Estimates, from a fitted model

# ML-estimated band gap [electron-volts]; ML-estimated Debye temperature θ_D [kelvins]
CuIn$_{0.83}$Al$_{0.17}$Se$_{2}$ (#122) = 1.18 228
Cs$_{3}$Y$_{0.98}$Ce$_{0.02}$P$_{2}$O$_{8}$ = 7.06 302
C$_{0.97}$Si$_{0.03}$ = 4.77 1916
Bi$_{2}$Te$_{2.04}$S$_{0.96}$ = 0.26 171
Cu$_{3}$Zn$_{2}$In$_{3}$Se$_{8}$ = 1.33 230
SiCu$_{8}$O$_{6}$ = 2.09 263
GeS$_{1.33}$Se$_{0.67}$ = 2.68 196
Al2C3N6 = 4.70 611